Ag (001) on a CoSi (001) substrate was studied in ML-r²SCAN+rVV10 (remark: this method failed a lab check), where its work of separation equals 2.22 J/m^2. BaCaDy4O8 in Pmc21 was studied in ML-r2SCAN, where its r2SCAN high-frequency relative permittivity equals 4.00.